crystal, space group, theory, photon energy hν at the 10 per micron onset of direct absorption [eV]
AuBrGeO3, #148, ML-r2SCAN shifted to the HSE06 gap, 3.2